Neural-network predictions (not calculations).

Calculations on Ni<sub>4</sub>Ti<sub>2</sub>ZrSb<sub>4</sub> (P1, #1) with ML-DFT (r2SCAN) (remark: without LO-TO splitting) yield a top zone-centre optical mode of 274 cm^-1.